CuBe2O6 (space group No. 162) | ML-r2SCAN+U | unsigned degree of spin polarisation at E_F 41.3 %
Nb2CuGa4 (space group No. 8) | ML-r2SCAN+rVV10 | unsigned degree of spin polarisation at E_F 1.8 %